| compound | functional | φ_Bn [eV] |
|---|---|---|
| Al3Sc (111) bonded to rock salt-type LiCl (001) | ML-r²SCAN+rVV10 with HSE06 band edges | 3.82 |
| Zn (0001) bonded to TiO2 (110) (rutile type) | ML-r²SCAN+rVV10 with HSE06 band edges | 0.50 |